# Output of a DFT surrogate for real and hypothetical materials

When the VSe2I2 homobilayer is calculated with ML-r2SCAN+rVV10 (remark: this method failed a lab check), the interlayer separation energy is 0.230 J/m^2. We ran ML-r2SCAN+rVV10 on the NbCrSe5 homobilayer (remark: this method failed a lab check) and found that its interlayer separation energy is 0.411 J/m^2. We ran ML-r2SCAN+rVV10 on the CrAu2Se4 homobilayer (remark: this method failed a lab check) and found that its interlayer separation energy is 0.363 J/m^2. When the Pb5Se2Br6 homobilayer is calculated with ML-r2SCAN+rVV10 (remark: this method failed a lab check), the interlayer separation energy is 0.244 J/m^2.